Estimated by a model fitted to DFT

formula; theory; interface separation energy [J m⁻²]
V8N (100) (P42/mnm)/La (110) (Fm-3m) interface; ML-estimated r²SCAN+rVV10; 2.91